crystal  symmetry  system  method  remark  result
CsPrSiTe4  P-1  -  ML-r2SCAN+rVV10  -  hole mass 0.77 m_e
cubic SrCr2O4  Fd-3m  -  ML-r2SCAN, quasi-harmonic to first order  -  mean linear thermal expansion at 300 K by r2SCAN 5.1 10⁻⁶/K
a-P–Al–Pb–O (20.1 at.% P, 8.2 at.% Al, 4.6 at.% Pb and 67.1 at.% O)  -  -  ML-r2SCAN  a learned potential made the glass  static dielectric constant 6.41
Si0.125Ge0.875/Al0.9375Ga0.0625As0.9375Sb0.0625 on Si(001)  -  -  ML-HSE06 + spin-orbit coupling  this method failed a lab check  electron barrier from the first layer into the second -0.22 eV
trigonal La3ScAl2O9  P-3m1  -  ML-r2SCAN  -  electronic permittivity 4.55
Fm-3m ThN(100) on P-4m2 InGaSb2(001) [zincblende (100)]  -  -  ML-r2SCAN+rVV10  this method failed a lab check  work of separation 1.56 J/m²
TbMg(100) (Pm-3m) contact on Cs2S(100) (Pnma)  -  -  ML-r2SCAN+rVV10 with HSE06 band edges  this method failed a lab check; 4f levels left out  electron barrier 0.85 eV
hexagonal Ti (titanium)  P6_3/mmc  dilute solid solution of hafnium  ML-r2SCAN  -  heat of solution from its element 0.19 eV
hexagonal Pt (platinum)  P6_3/mmc  dilute solid solution of iridium  ML-r2SCAN  -  heat of solution from its element 0.08 eV
monoclinic Ir2SnS3(010) surface  Pc  -  ML-r2SCAN+rVV10  -  surface energy 1.31 J/m²
PtAgZnAs2  I-4m2  -  ML-r2SCAN+rVV10  -  plasma frequency 4.76 eV
monoclinic Li3Zn2SbO6  C2/m  zinc-site aluminum (Al_Zn), in the growth that favours it most  ML-r2SCAN with HSE06 band edges  further charges may be stable  formation energy with Fermi level in mid gap -0.15 eV
tetragonal Sc5Ir  P4/mmm  -  ML-r2SCAN  -  plasma frequency 2.45 eV
Na16Hg7ZnF32  Pmmm  (201) surface  ML-r2SCAN  -  surface energy 0.36 J/m²
monoclinic Ge(OH)N  C2/m  -  an ML model of an optimally tuned hybrid with spin-orbit coupling  -  predicted band gap 5.60 eV
monoclinic KFe3Te3  P2_1/m  -  ML-r2SCAN  -  bulk modulus 22.3 GPa